amorphous tantalum hafnium titanium oxide (Ta0.6Hf0.25Ti0.15O2.3) by ML-r²SCAN with HSE06's shift (remark: a learned potential made the glass; this method failed a lab check) -> predicted optical band gap (Tauc) 4.47 eV
a-Se-Ge-Sb (15 at.% Ge and 9 at.% Sb, balance Se) by ML-r²SCAN with HSE06's shift (remark: a learned potential made the glass; this method failed a lab check) -> predicted optical band gap (Tauc) 1.59 eV
a-(Ti0.81Ge0.11Si0.08)O2 by ML-r²SCAN with HSE06's shift (remark: a learned potential made the glass; this method failed a lab check) -> predicted optical band gap (Tauc) 4.11 eV
a-Se-In-As-Te (22 at.% In, 14 at.% As and 6 at.% Te, balance Se) by ML-r²SCAN with HSE06's shift (remark: a learned potential made the glass; this method failed a lab check) -> predicted optical band gap (Tauc) 1.35 eV
amorphous titanium tellurium lanthanum oxide (Ti0.49Te0.46La0.05O1.975) by ML-r²SCAN with HSE06's shift (remark: a learned potential made the glass; this method failed a lab check) -> predicted optical band gap (Tauc) 3.65 eV
amorphous aluminum scandium titanium hafnium oxide (Al0.53Sc0.3Ti0.11Hf0.06O1.585) by ML-r²SCAN with HSE06's shift (remark: a learned potential made the glass; this method failed a lab check) -> predicted optical band gap (Tauc) 4.53 eV
amorphous Al53As23S24 by ML-r²SCAN with HSE06's shift (remark: a learned potential made the glass; this method failed a lab check) -> predicted optical band gap (Tauc) 2.08 eV
a-Nb-S-Sb (27 at.% S and 8 at.% Sb, balance Nb) by ML-r²SCAN with HSE06's shift (remark: a learned potential made the glass; this method failed a lab check) -> predicted optical band gap (Tauc) 2.70 eV
amorphous La53Hf25Y22 oxide by ML-r²SCAN with HSE06's shift (remark: a learned potential made the glass; this method failed a lab check) -> predicted optical band gap (Tauc) 5.26 eV
amorphous tin tungsten germanium oxide (Sn0.44W0.3Ge0.26O2.3) by ML-r²SCAN with HSE06's shift (remark: a learned potential made the glass; this method failed a lab check) -> predicted optical band gap (Tauc) 3.84 eV
amorphous Hf66Al34 oxynitride with 82% N by ML-r²SCAN with HSE06's shift (remark: a learned potential made the glass; this method failed a lab check) -> predicted optical band gap (Tauc) 3.09 eV
a-Si20.3Ba15.1B7.8O35.2N21.6 by ML-r²SCAN with HSE06's shift (remark: a learned potential made the glass; this method failed a lab check) -> predicted optical band gap (Tauc) 4.51 eV
a-La42.3Y3.2O27.3N27.3 by ML-r²SCAN with HSE06's shift (remark: a learned potential made the glass; this method failed a lab check) -> predicted optical band gap (Tauc) 2.62 eV
amorphous Ga10Te28S62 by ML-r²SCAN with HSE06's shift (remark: a learned potential made the glass; this method failed a lab check) -> predicted optical band gap (Tauc) 0.96 eV
a-(Al0.89Lu0.11)2O3 by ML-r²SCAN with HSE06's shift (remark: a learned potential made the glass; this method failed a lab check) -> predicted optical band gap (Tauc) 5.66 eV
amorphous Si60Al40 oxide by ML-r²SCAN with HSE06's shift (remark: a learned potential made the glass; this method failed a lab check) -> predicted optical band gap (Tauc) 6.45 eV
amorphous Si87Sr13 oxynitride with 41% N by ML-r²SCAN with HSE06's shift (remark: a learned potential made the glass; this method failed a lab check) -> predicted optical band gap (Tauc) 5.19 eV
a-HZO (Zr:Hf = 60:40) by ML-r²SCAN with HSE06's shift (remark: a learned potential made the glass; this method failed a lab check) -> predicted optical band gap (Tauc) 5.15 eV
a-Mg50.2B2.6O33N14.1 by ML-r²SCAN with HSE06's shift (remark: a learned potential made the glass; this method failed a lab check) -> predicted optical band gap (Tauc) 2.86 eV
a-W-Al-O (cation ratio W:Al = 77:23) by ML-r²SCAN with HSE06's shift (remark: a learned potential made the glass; this method failed a lab check) -> predicted optical band gap (Tauc) 4.16 eV
a-Sn15.7B12.1Al12.5O43N16.7 by ML-r²SCAN with HSE06's shift (remark: a learned potential made the glass; this method failed a lab check) -> predicted optical band gap (Tauc) 3.16 eV
amorphous Zn97W3 oxide by ML-r²SCAN with HSE06's shift (remark: a learned potential made the glass; this method failed a lab check) -> predicted optical band gap (Tauc) 2.32 eV
amorphous Si65B19Y16 oxide by ML-r²SCAN with HSE06's shift (remark: a learned potential made the glass; this method failed a lab check) -> predicted optical band gap (Tauc) 6.76 eV
amorphous aluminum magnesium silicon oxide (Al0.48Mg0.31Si0.21O1.45) by ML-r²SCAN with HSE06's shift (remark: a learned potential made the glass; this method failed a lab check) -> predicted optical band gap (Tauc) 5.49 eV
amorphous silicon aluminum phosphorus magnesium oxide (Si0.51Al0.27P0.15Mg0.07O1.87) by ML-r²SCAN with HSE06's shift (remark: a learned potential made the glass; this method failed a lab check) -> predicted optical band gap (Tauc) 6.90 eV
amorphous scandium titanium hafnium oxide (Sc0.46Ti0.38Hf0.16O1.77) by ML-r²SCAN with HSE06's shift (remark: a learned potential made the glass; this method failed a lab check) -> predicted optical band gap (Tauc) 4.35 eV
amorphous indium zinc phosphorus gallium oxide (In0.44Zn0.3P0.18Ga0.08O1.53) by ML-r²SCAN with HSE06's shift (remark: a learned potential made the glass; this method failed a lab check) -> predicted optical band gap (Tauc) 2.83 eV
amorphous Ti33Bi23Pb23Se21 oxide by ML-r²SCAN with HSE06's shift (remark: a learned potential made the glass; this method failed a lab check) -> predicted optical band gap (Tauc) 3.69 eV
a-Se-Te-P (45 at.% Te and 9 at.% P, balance Se) by ML-r²SCAN with HSE06's shift (remark: a learned potential made the glass; this method failed a lab check) -> predicted optical band gap (Tauc) 0.76 eV
a-Al24.6Mg9.2Zr7.9O51.3N7 by ML-r²SCAN with HSE06's shift (remark: a learned potential made the glass; this method failed a lab check) -> predicted optical band gap (Tauc) 4.65 eV
amorphous yttrium bismuth silicon oxide (Y0.49Bi0.3Si0.21O1.605) by ML-r²SCAN with HSE06's shift (remark: a learned potential made the glass; this method failed a lab check) -> predicted optical band gap (Tauc) 3.91 eV
amorphous Bi79Si21 oxynitride with 23% N by ML-r²SCAN with HSE06's shift (remark: a learned potential made the glass; this method failed a lab check) -> predicted optical band gap (Tauc) 2.82 eV